Approximate values from a learned model for known or invented materials (not calculations)

With ML-r2SCAN+rVV10 shifted to the HSE06 gap, we obtain for triclinic O49 Te24 (P1) a real refractive index (589 nm) of 2.2.
With ML-DFT-r2SCAN, we obtain for orthorhombic Cd1 Cl1 O3 Sb1 (Pnma) an electronic part of the polarisability (αel) of 11 Å³ per formula unit.
Calculations on tetragonal Ce1 Ir1 Ru1 Si2 (P4/nmm) with ML-DFT-r2SCAN yield a Young's modulus of 190 GPa.
With ML-r2SCAN+rVV10, we obtain for rhombohedral Cr1 Mg2 S8 Y3 (R3̄m) a splitting of the top two valence bands of 0.01 eV.
Calculations on Li2Ge2S5 (C2/c) with ML-DFT-HSE06 yield an estimated SOC-corrected minimum direct gap of 3.4 eV.
With ML-DFT-r2SCAN, we obtain for tetragonal Au4 Mn1 Ta1 (P4/mmm) a smallest principal plasma frequency of 3.9 eV.
With ML-r2SCAN+rVV10, we obtain for rhombohedral Ag1 N1 Sr2 (R3̄m) a mh* (DOS) of 7 m0.
Calculations on the NiAs-type RhTe(101̄1)/cubic SrF₂(110) interface, lattice match 3 with ML-r2SCAN+rVV10 yield a closest atomic contact across the interface of 2.5 Å.
Calculations on GeTeS (Ima2) with ML-GW (G₀W₀@r2SCAN) yield an estimated SOC-corrected minimum direct gap of 1.9 eV.
With ML-DFT-r2SCAN, we obtain for cubic Pd2 Sc4 Sr3 (Im3̄) a R at λ = 550 nm of 53 %.
With ML-DFT-HSE06, we obtain for GdNbO4 (P2/c) a mass density of 6.9 g/cm^3.
Calculations on monoclinic Mn1 Se3 Y1 (P2₁/m) with ML-r2SCAN+rVV10 yield a F_vib(1000 K) of -439 meV atom⁻¹.
Calculations on glassy titanium silicon magnesium aluminum oxide (Ti₀.₄₇Si₀.₃₉Mg₀.₁Al₀.₀₄O₁.₈₈) with ML-r2SCAN+rVV10 (remark: a learned potential made the glass) yield an average cation coordination of 4.7.
Calculations on tetragonal ordered Mg₂Si₂.₅Ge₀.₅ (P4/mmm) with ML-DFT-r2SCAN yield a C66 of 31 GPa.
With ML-r2SCAN+rVV10, we obtain for orthorhombic Ba8 P1 Sb1 Te4 (Immm) an imaginary part of the dielectric constant due to interband transitions at 3 eV of 5.0.
Calculations on La3Pd2Ni4 (C2/m) with ML-DFT-r2SCAN yield a R at λ = 650 nm of 56 %.